Approximate values from a learned model (not calculations).

Q: What does ML-r²SCAN+rVV10 give for rutile-type GeO2(101) covered by Al3Sc(111) (remark: this method failed a lab check)?
A: The interfacial work of separation is 2.66 J/m^2.

Q: What does ML-HSE06 give for Ca vacancy in CaNbO3 (space group C2/m) (remark: further charges may be stable)?
A: The (-1/0) thermodynamic transition level above the valence band edge is 0.31 eV.

Task: estimate the ML-r2SCAN result for AcCr2O8Rb (space group P-3m1).
Answer: electron band mass 3.2 m_e

Q: What does ML-r²SCAN+rVV10 give for CuGa2Se4 (space group P-3m1)?
A: The elastic shear modulus is 18.4 GPa.

Task: estimate the ML-HSE06 + spin-orbit coupling result for the InGaP (93.75% In)/Al0.125Ga0.875As0.625Sb0.375 interface (substrate: InP(110)) (remark: this method failed a lab check).
Answer: CBM of Al0.125Ga0.875As0.625Sb0.375 relative to In0.9375Ga0.0625P 0.14 eV

Q: What does ML-r2SCAN give for Al2Pd5Zr4 (space group P2/m)?
A: The E_f is -0.68 eV atom⁻¹.

Task: estimate the ML-r2SCAN result for AuErSn (space group F-43m).
Answer: E_f -0.97 eV atom⁻¹

Task: estimate the ML-r²SCAN+U result for Li5Ni2O10RuSc2 (space group C2).
Answer: B_0 122 GPa

Task: estimate the ML-r2SCAN result for Ba2HfO(AsO4)2 (space group Cc).
Answer: elastic shear modulus 36.5 GPa

Task: estimate the ML-r2SCAN result for Zr2Rh on 6H-SiC(0001).
Answer: interfacial energy per unit area (γ_int) 0.81 J/m^2

Task: estimate the ML-r2SCAN result for ZrB12/AlP(001).
Answer: interfacial energy per unit area (γ_int) 1.53 J/m^2

Q: What does ML-r2SCAN give for Zr2SiO6 (space group C2)?
A: The r2SCAN high-frequency relative permittivity is 3.85.

Task: estimate the ML-r2SCAN result for GeHf2O6 (space group P2_1/c).
Answer: predicted E_g 4.75 eV

Task: estimate the ML-r2SCAN result for Cu4PdPtSb (space group I4/mmm).
Answer: E_f -0.13 eV atom⁻¹

Task: estimate the ML-r2SCAN result for a (20-1) slab of Cs8Mo6O24Pb (space group C2/m).
Answer: γ_surf 0.19 J/m^2

Task: estimate the ML-r2SCAN result for CuS/InAlAs2(001).
Answer: interfacial energy per unit area (γ_int) 0.24 J/m^2